Neural-network predictions for real and hypothetical materials (not first-principles results).

RuOs electrode on amorphous SiO2 / ML-r2SCAN (remark: a learned potential made the glass; this method failed a lab check) / effective metal work function: 4.4 eV
largely disordered HfMo on amorphous HfO2 with 7 O/nm² between them / ML-r2SCAN (remark: a learned potential made the glass; this method failed a lab check) / effective metal work function: 3.7 eV
Cr3Pt electrode on amorphous HfO2 / ML-r2SCAN (remark: a learned potential made the glass; this method failed a lab check) / effective metal work function: 4.1 eV
IrCa on amorphous HfO2 / ML-r2SCAN (remark: a learned potential made the glass; this method failed a lab check) / effective metal work function: 3.4 eV
crystalline Bi3AlC4 electrode on amorphous ZrO2 / ML-r2SCAN (remark: a learned potential made the glass; this method failed a lab check) / effective metal work function: 4.0 eV
Ru3Sb electrode on amorphous HfO2 / ML-r2SCAN (remark: a learned potential made the glass; this method failed a lab check) / effective metal work function: 4.5 eV
SrTl electrode on amorphous Al2O3, with 2 O/nm² at the interface / ML-r2SCAN (remark: a learned potential made the glass; this method failed a lab check) / effective metal work function: 3.5 eV
crystalline TaZrC2 electrode on amorphous ZrO2 / ML-r2SCAN (remark: a learned potential made the glass; this method failed a lab check) / effective metal work function: 3.9 eV
Zr3In on amorphous HfO2 / ML-r2SCAN (remark: a learned potential made the glass; this method failed a lab check) / effective metal work function: 3.5 eV
crystalline Re electrode on amorphous HfO2, with 7 O/nm² at the interface / ML-r2SCAN (remark: a learned potential made the glass; this method failed a lab check) / effective metal work function: 4.9 eV
crystalline Ta3YN4 electrode on amorphous SiO2 / ML-r2SCAN (remark: a learned potential made the glass; this method failed a lab check) / effective metal work function: 3.7 eV
crystalline Nb3TiN4 on amorphous Al2O3 / ML-r2SCAN (remark: a learned potential made the glass; this method failed a lab check) / effective metal work function: 3.8 eV
Lu3Ni on amorphous HfSiO4 / ML-r2SCAN (remark: a learned potential made the glass; this method failed a lab check) / effective metal work function: 3.7 eV
IrSc electrode on amorphous HfSiO4 / ML-r2SCAN (remark: a learned potential made the glass; this method failed a lab check) / effective metal work function: 3.9 eV
IrSr on amorphous Al2O3 with 4.5 O/nm² between them / ML-r2SCAN (remark: a learned potential made the glass; this method failed a lab check) / effective metal work function: 3.4 eV
crystalline PdC electrode on amorphous HfO2, with 4.5 O/nm² at the interface / ML-r2SCAN (remark: a learned potential made the glass; this method failed a lab check) / effective metal work function: 4.7 eV